Machine-learning estimates, not calculations

zircon (O4SiZr), Mo–P defect pair (Mo_{Si}–P_{Si}) / ML-estimated HSE06 / binding energy of the complex ((Mo_{Si}-P_{Si})[0] formed from Mo_{Si}[-1] + P_{Si}[+1], energy cost of separating the pair) 0.49 eV
CSi in P6_3mc, no. 186, diffusion of the W_{Si}-V_{Si} complex, 4H, q = -2 / ML-predicted HSE06 / migration barrier 4.15 eV